Formula, Symmetry, Theory, Remark, Estimated band gap with spin-orbit coupling [eV]
MgAs₂O₄, "P4₂/mbc, No. 135", ML-HSE06 hybrid DFT, -, 4.35
Cs₂Cu(SeO₄)₂, "P1̄, No. 2", ML-HSE06 hybrid DFT, -, 4.21
Gd₄CAs₂S, "P6₃/mcm, No. 193", ML-r2SCAN meta-GGA, -, 0.00
La₂Pd₄RuCa₃, "P4̄m2, No. 115", ML-r2SCAN meta-GGA, -, 0.00
1:2 ordered perovskite barium magnesium tantalate, -, ML-GW (G0W0@r2SCAN), -, 5.38
MnGaAl, "P4₂/mmc, No. 131", ML-r2SCAN meta-GGA, -, 0.00
La₂ThSe₅, "I4̄m2, No. 119", ML-r2SCAN meta-GGA, -, 1.39
Al32As8P23N, I-42m, ML-r2SCANh, -, 2.06
La₆Zn₈Co₈IrPd, "Cm, No. 8", ML-r2SCAN meta-GGA, -, 0.00
CuSnMnS₄, "Imma, No. 74", ML-r2SCAN meta-GGA, -, 0.00
Fr2ZrTaN2Cl5O8, I4mm, ML-HSE06 hybrid DFT, -, 4.46
Co₁₂H₆CdIr₂N₂O₂, "Cc, No. 9", ML-r2SCAN+rVV10, -, 0.02
Mn₃ZnSi₂₀Pd₁₆, "I4/m, No. 87", ML-r2SCAN meta-GGA, -, 0.00
Nd₃Au₇Ga₄, "C2/m, No. 12", ML-r2SCAN meta-GGA, 4f levels left out, 0.00
ordered Na₀.₅Li₀.₅ScTe₂, "P2/m, No. 10", ML-HSE06 hybrid DFT, -, 0.94
Ga₂PoS₂, "I4₁md, No. 109", ML-r2SCAN+rVV10, -, 1.75